# Neural-network predictions for possibly hypothetical materials (not calculations)

Al2O2Se [Imm2] by ML-r2SCAN → optical dielectric constant calculated with r2SCAN 3.78